Surrogate-model predictions

* tetragonal ZrO2, interstitial Mn carrying total charge +1: ML-r2SCAN activation energy for migration 2.07 eV
* SiC (F-43m), +1 state of Fe(i), 3C: surrogate r2SCAN activation energy for migration 2.52 eV